Estimates, from a fitted model

# ML-estimated static dielectric constant; ML-estimated atomic volume Ω [Å³]
Os0.06Ru0.94S2: 17, 14.60
ZrZnF6: 6.6, 14.83
Ba2YbTaLu0.0045Dy0.0135O6.036: 31, 14.75
Na4RuO4: 10, 13.50
Sc0.09Al0.91N: 11, 10.76
BaNb2Bi2O9: 180, 13.96
Mg5Zn3O8: 13, 9.61
orthorhombic TiAs0.08P1.92O7 [Pnnm]: 14, 13.29
CuSc2O4: 15, 11.09
Rb2PdBr4: 5.0, 37.0
tetragonal PbTi0.31Hf0.69O3 [P4mm]: 200, 13.77
SrGe2(BiO4)2: 21, 15.12
CdI [Fm-3m]: 17, 33.1
Sr2ZnP2: 15, 25.5
PH7N4: 4.8, 8.70
Na6CdS4: 8.0, 23.3
ErNbSO6: 14, 13.10
Y2O2Se: 13, 17.14
Cd0.6Hg0.4S: 12, 25.1
LiBrO3 [R3m]: 6.8, 13.28
BeFeGeO4(OH): 10, 9.74
ZrCdO3: 20, 12.91
Hf0.2475Nb0.0025O2Pb0.25Ti0.25Zr0.25: 33, 11.80
cubic Be0.55Ni0.45O [Fm-3m]: 10, 8.07
hexagonal ScI3 [P63/m]: 7.2, 38.8
NaTaS3: 35, 21.2
Cd0.97Zn0.03As2: 17, 25.0
CoReMoO6: 18, 11.15
Li3.12P0.9As0.1O4: 6.0, 9.83
Sc2Ti2SiO9: 20, 11.39
Si0.9Sn0.1Te: 32, 27.6
orthorhombic Zn0.5Ba0.5MnO3 [Pnma]: 17, 12.10